Estimated by a model fitted to DFT

{"formula": "monoclinic HfO2", "sg": "P21/c", "case": "interstitial N atom as a nearest neighbour of an interstitial N atom", "xc": "ML-HSE06", "binding energy when E_F lies at the conduction band's bottom [eV]": -1.05}
{"formula": "diamond cubic Si", "sg": "Fd-3m", "case": "interstitial Li next to interstitial vanadium (V, which isn't a vacancy)", "xc": "ML-predicted HSE", "binding energy for (Li_i–vanadium_i)•• formed from Li_i• + vanadium_i• (positive = bound) [eV]": -0.05}
{"formula": "4H-SiC", "case": "K interstitial and an extra C atom between lattice sites side by side", "xc": "ML-HSE06", "complex binding energy, C_i(0) + K_i(+1) → C_i–K_i(+1) [eV]": 0.65}
{"formula": "wurtzite GaN", "sg": "P63mc", "case": "substitutional P on the Ga sublattice paired with Y replacing a Ga atom", "xc": "ML-estimated HSE06", "stabilization energy of the pair in P_Ga(+2) + Y_Ga(0) → P_Ga–Y_Ga(+2) [eV]": 0.29}
{"formula": "θ-Al2O3", "sg": "C2/m", "case": "nearest-neighbor pair of a Mg_Al substitution and lanthanum replacing an aluminum atom", "xc": "ML-predicted HSE06", "binding energy of the complex formed via La_Al(+1) + Mg_Al(-1) → La_Al–Mg_Al(0) [eV]": 0.78}
{"formula": "monoclinic ZrO2", "case": "nearest-neighbour pair of the Na-on-Zr substitution and one Ga atom in place of a host Zr atom", "xc": "ML-estimated HSE06", "reaction energy gain for Ga_Zr(-1) + Na_Zr(-3) → Ga_Zr–Na_Zr(-4) [eV]": -0.18}
{"formula": "HfZrO4", "sg": "Pc", "case": "nearest-neighbor pair of a V_Zr vacancy and yttrium in place of one zirconium atom, an ordered alloy", "xc": "estimated HSE06", "binding energy (positive if they attract) (Y_Zr(-1) + v_Zr(-2) → Y_Zr–v_Zr(-3)) [eV]": 0.05}
{"formula": "zinc-blende GaAs", "case": "nearest-neighbor pair of a Nb_Ga substitution and In substituting for Ga", "xc": "ML-HSE06", "binding energy (attraction positive) for In_Ga(0) + Nb_Ga(0) → In_Ga–Nb_Ga(0) [eV]": 0.06}
{"formula": "bulk hexagonal BN", "case": "Mg on B's site next to Zr on B's site", "xc": "estimated HSE06", "neutral complex dissociation energy [eV]": 3.51}
{"formula": "2H-MoS2", "sg": "P63/mmc", "case": "Hf on Mo's site next to Ti on Mo's site", "xc": "ML-estimated HSE06", "binding energy with the Fermi level at the conduction band's bottom [eV]": -1.52}
{"formula": "wurtzite AlN", "case": "nearest-neighbor pair of zirconium replacing an aluminum atom and phosphorus substituting for nitrogen", "xc": "surrogate HSE06", "binding energy (positive if they attract) (P_N(0) + Zr_Al(0) → P_N–Zr_Al(0)) [eV]": 0.28}
{"formula": "rock-salt MgO", "case": "first-neighbour pair formed by an empty Mg lattice site and the V_Mg defect", "xc": "estimated HSE06", "energy lowering upon pairing, v_Mg(-1) + v_Mg(0) → v_Mg–v_Mg(-1) [eV]": 1.45}
{"formula": "diamond-cubic Ge", "sg": "Fd-3m", "case": "extra, interstitial H atom beside an O_Ge substitution", "xc": "estimated HSE06", "energy released by the reaction O_Ge(0) + H_i(-1) → O_Ge–H_i(-1) [eV]": 1.9}
{"formula": "wurtzite ZnO", "case": "P in place of one Zn atom next to an O vacancy", "xc": "ML-predicted HSE06", "pair binding energy (P_Zn(+1) + v_O(0) → P_Zn–v_O(+1)) [eV]": 0.21}